Surrogate-model predictions

ML-predicted r2SCAN+rVV10 predicts that Pm-3m PrHg(111) on Im-3m Mo(110) has a work of separation per unit area of 2.74 J m-2.
ML-predicted r2SCAN+rVV10 predicts that molybdenum(110) [Im-3m] on platinum silicide (100) [Pnma] has a work of separation per unit area of 4.12 J m-2.
ML-predicted r2SCAN+rVV10 gives ditantalum silicide (101) [I4/mcm] on V$_{8}$N(110) [P4$_{2}$/mnm] a work of separation per unit area of 4.74 J m-2.
ML-predicted r2SCAN+rVV10 gives titanium aluminide (101) on top of Pb-terminated lead titanate (100) (remark: this method failed a lab check: a work of adhesion's change between two substrates) an interface separation energy of 1.1 J m-2.
ML-predicted r2SCAN+rVV10 gives Mo$_{3}$B$_{2}$(201) [P4/mbm] on Nb$_{3}$Se$_{4}$(10-10) [P6$_{3}$/m] a work of separation per unit area of 2.08 J m-2.
ML-predicted r2SCAN+rVV10 gives P63/mmc Os(10-10) on R-3m RbLuS2(10-14) (remark: this method failed a lab check: work of separation) a work of separation per unit area of 1.74 J m-2.
ML-predicted r2SCAN+rVV10 predicts that Fd-3m LaMg2(110) on I4/mmm HfH2(101) has a work of separation per unit area of 1.81 J m-2.
ML-predicted r2SCAN+rVV10 gives antimony triiodide (10-11) [R-3] on molybdenum trioxide (100) [Pnma] a work of separation per unit area of 0.2 J m-2.